# Surrogate-model predictions

| compound | theory | remark | per-atom formation energy [eV/atom] |
|---|---|---|---|
| amorphous Ga0.12As0.18Te0.7 | ML-r2SCAN+D3 | a learned potential made the glass | 0.0 |
| amorphous Si0.71Mg0.25Y0.04O1.73 | ML-r2SCAN meta-GGA | a learned potential made the glass | -2.9 |
| amorphous Ga0.11Ge0.54As0.03S0.32 | ML-r2SCAN+D3 | a learned potential made the glass | -0.2 |
| amorphous Si31Sb9Ge4Se41Te15 | ML-r2SCAN+D3 | a learned potential made the glass | -0.2 |
| amorphous silicon aluminum tantalum oxynitride (Al/(Si+Al+Ta) = 0.37, Ta/(Si+Al+Ta) = 0.09, N/(N+O) = 0.38) | ML-r2SCAN meta-GGA | a learned potential made the glass | -2.2 |
| amorphous La0.7Si0.27Y0.03O1.635 | ML-r2SCAN meta-GGA | a learned potential made the glass | -3.5 |
| amorphous Si81S13Te6 | ML-r2SCAN+D3 | a learned potential made the glass | -0.3 |
| amorphous Ge0.09As0.19Sb0.16Te0.48Se0.08 | ML-r2SCAN+D3 | a learned potential made the glass | 0.0 |
| amorphous silicon tantalum lanthanum oxynitride (Ta/(Si+Ta+La) = 0.25, La/(Si+Ta+La) = 0.12, N/(N+O) = 0.39) | ML-r2SCAN meta-GGA | a learned potential made the glass | -2.2 |
| amorphous Si0.5Y0.3Al0.2O1.75 | ML-r2SCAN meta-GGA | a learned potential made the glass | -3.2 |
| amorphous magnesium silicon strontium oxynitride (Si/(Mg+Si+Sr) = 0.26, Sr/(Mg+Si+Sr) = 0.18, N/(N+O) = 0.1) | ML-r2SCAN meta-GGA | a learned potential made the glass | -2.8 |
| amorphous Al0.61Si0.25Ti0.14O1.695 | ML-r2SCAN meta-GGA | a learned potential made the glass | -3.1 |
| amorphous Si0.7Zr0.3O2 | ML-r2SCAN meta-GGA | a learned potential made the glass | -3.1 |
| amorphous Y48Si41Al11 oxide | ML-r2SCAN meta-GGA | a learned potential made the glass | -3.4 |
| amorphous Ga0.36Te0.27Se0.18S0.19 | ML-r2SCAN+D3 | a learned potential made the glass | -0.4 |
| amorphous germanium aluminum yttrium oxynitride (Al/(Ge+Al+Y) = 0.42, Y/(Ge+Al+Y) = 0.08, N/(N+O) = 0.23) | ML-r2SCAN meta-GGA | a learned potential made the glass | -2.2 |
| amorphous Ge0.22As0.23Se0.13S0.42 | ML-r2SCAN+D3 | a learned potential made the glass | -0.1 |
| amorphous Si0.6Mg0.34Y0.06O1.63 | ML-r2SCAN meta-GGA | a learned potential made the glass | -3.0 |
| amorphous S77Y23 oxynitride with 38% N | ML-r2SCAN meta-GGA | a learned potential made the glass | -1.8 |
| amorphous Si57Sc24La19 oxynitride with 37% N | ML-r2SCAN meta-GGA | a learned potential made the glass | -2.5 |
| amorphous aluminum silicon tantalum oxynitride (Si/(Al+Si+Ta) = 0.35, Ta/(Al+Si+Ta) = 0.23, N/(N+O) = 0.37) | ML-r2SCAN meta-GGA | a learned potential made the glass | -2.2 |
| amorphous silicon aluminum yttrium oxynitride (Al/(Si+Al+Y) = 0.34, Y/(Si+Al+Y) = 0.04, N/(N+O) = 0.24) | ML-r2SCAN meta-GGA | a learned potential made the glass | -2.5 |
| amorphous silicon yttrium scandium oxynitride (Y/(Si+Y+Sc) = 0.28, Sc/(Si+Y+Sc) = 0.09, N/(N+O) = 0.17) | ML-r2SCAN meta-GGA | a learned potential made the glass | -2.9 |
| amorphous Si0.78Sr0.22O1.78 | ML-r2SCAN meta-GGA | a learned potential made the glass | -3.0 |
| amorphous Sb0.18Te0.22Se0.6 | ML-r2SCAN+D3 | a learned potential made the glass | 0.0 |
| amorphous Sr0.63Ga0.27Ti0.1O1.235 | ML-r2SCAN meta-GGA | a learned potential made the glass | -2.9 |
| amorphous Si0.67Y0.33O1.835 | ML-r2SCAN meta-GGA | a learned potential made the glass | -3.2 |
| amorphous Ga–Ge–S (40 at.% Ga, 10 at.% Ge and 50 at.% S) | ML-r2SCAN+D3 | a learned potential made the glass | -0.6 |
| amorphous Si0.59La0.37Ti0.04O1.815 | ML-r2SCAN meta-GGA | a learned potential made the glass | -3.3 |
| amorphous Ga0.97Ti0.03O1.52 | ML-r2SCAN meta-GGA | a learned potential made the glass | -2.3 |
| amorphous silicon aluminum yttrium oxynitride (Al/(Si+Al+Y) = 0.27, Y/(Si+Al+Y) = 0.22, N/(N+O) = 0.28) | ML-r2SCAN meta-GGA | a learned potential made the glass | -2.6 |
| amorphous Mg60Sc33Si7 oxide | ML-r2SCAN meta-GGA | a learned potential made the glass | -3.1 |